Surrogate-model predictions

{"compound": "ZnS", "space_group": "F-43m", "system": "W migration by the vacancy mechanism, zinc-blende, on Zn's site, paired with a vacancy of Zn, charge -1", "method": "ML-HSE06", "migration barrier [eV]": 1.85}
{"compound": "hexagonal La2O3", "space_group": "P-3m1", "system": "complex formed by a vanadium interstitial defect and Ge replacing La", "method": "ML-predicted HSE06", "remark": "shallow levels aren't counted", "transition level below conduction band (-1/-2) [eV]": 1.12}
{"compound": "orthorhombic HfO2", "space_group": "Pca21", "system": "complex formed by a C interstitial defect and Cu replacing Hf (C_i–Cu_Hf)", "method": "estimated HSE06", "binding energy (positive if they attract) (between neutral defects) [eV]": 6.68}
{"compound": "monoclinic ordered Hf0.5Zr0.5O2", "space_group": "Pc", "system": "complex formed by a Na interstitial defect and W replacing Zr (Na_i–W_Zr), ordered alloy structure", "method": "ML-HSE06", "remark": "shallow levels aren't counted", "transition level above valence band (+2/+1) [eV]": 3.42}
{"compound": "ZnSe", "system": "vacancy-mediated S diffusion on the Se sublattice, neutral charge state", "method": "ML-predicted r2SCAN", "migration barrier [eV]": 2.2}
{"compound": "GaAs", "system": "vacancy-mediated Fe diffusion on the Ga sublattice, 2- charge state", "method": "ML-predicted r2SCAN", "migration barrier [eV]": 2.02}
{"compound": "ZrO2", "space_group": "P42/nmc", "system": "B migration by the vacancy mechanism, tetragonal, on Zr's site, paired with a vacancy of Zr, charge -5", "method": "ML-predicted r2SCAN", "migration barrier [eV]": 2.29}
{"compound": "zircon-type HfSiO4", "system": "complex formed by a missing Hf atom and Br replacing O (v_Hf–Br_O)", "method": "estimated HSE06", "binding energy (positive if they attract) (Br_O(-1) + v_Hf(-4) → Br_O–v_Hf(-5)) [eV]": 0.57}